| Formula | Method | Remark | εs |
|---|---|---|---|
| a-Si0.93Al0.07O1.22N0.5 | ML-r2SCAN | a learned potential made the glass | 5.29 |